These calculated values have been blurred a little, so none is exact.

The n-type SBH for Sn on N-terminated diamond(001) (remark: this method failed its lab check), according to approximate r2SCAN with HSE06 band edges, is 2.98 eV.
The approximate DFT (r2SCAN) result for the per-defect segregation energy of a Σ11(113) GB in Cu with two C interstitials (sites 1 and 3) in a 3× supercell is -0.88 eV.
Estimated migration barrier within the (0 0 1) plane for Br_i diffusion in anatase titanium dioxide (q = -1) (approximate hybrid DFT (HSE06)): about 1.01 eV.
If you need the barrier height for electrons going from BiTeCl to BiOBr for a BiOBr/BiTeCl van der Waals heterostructure, approximate r2SCAN+rVV10 with HSE06 band edges gives 0.92 eV.
Next is a-Ti0.50(Si,Ge)0.50/Si0.5Ge0.5 (contact sample 2, dopant: Ga on Ge, plane 4, site 3, NN: 1 Ge, 3 Si), where approximate r2SCAN (VASP, relaxed) puts the E_seg relative to the bulk at -0.48 eV.
Modelling B on Mg's site next to Ga on Mg's site in MgO (Fm-3m) with approximate hybrid DFT (HSE06), one finds that the metastable (+/0) charge transition level below the CBM is 2.15 eV.
Applied to diffusion of platinum-site zinc via platinum vacancies in fcc platinum, approximate DFT (r2SCAN) gives the energy of the highest saddle point for an impurity jump as about 0.69 eV.
For reference, the approximate r2SCAN+rVV10 with HSE06 band edges barrier height for holes going from GaN to Ca4P2O for GaN(100) [F-43m] on top of Ca4P2O(001) [I4/mmm] is -0.96 eV.
Evaluating the barrier height for electrons going from ZrNBr to PbO for a PbO/ZrNBr van der Waals heterostructure with approximate r2SCAN+rVV10 with HSE06 band edges gives 3.2 eV.
We consider diffusion of titanium-site silver via titanium vacancies in hcp titanium, for which the approximate DFT (r2SCAN) upper bound to the energy barrier for migration in three dimensions is about 1.00 eV.
